compound & symmetry & method & static dielectric constant \\
\hline
monoclinic YCr$_{7}$Cl$_{14}$F$_{2}$ & C2/m & ML-r2SCAN+U+rVV10 and HSE06 & 6.6 \\
fergusonite DyNbO$_{4}$ & - & ML-r2SCAN0 & 18.0 \\